A fitted model's guesses for possibly hypothetical materials (not first-principles results):

| Compound | Space group | Case | Theory | Remark | Result |
|---|---|---|---|---|---|
| VRuIrZn | F-43m | - | ML-r2SCAN | - | E_f -0.5 eV atom⁻¹ |
| Ru | P63/mmc | dilute P solute | ML-r2SCAN | - | solution energy relative to the elemental solute 0.1 eV |
| Ge/In0.25Al0.75As on Ge0.96875Sn0.03125(001) | - | - | ML-HSE06 + spin-orbit coupling | this method failed a lab check | conduction band offset Ec(In0.25Al0.75As) − Ec(Ge) 0.2 eV |
| Pb(001)/tugarinovite-type MoO2(100) | - | - | ML-r2SCAN+rVV10 | this method failed a lab check | W_sep 0.7 J m⁻² |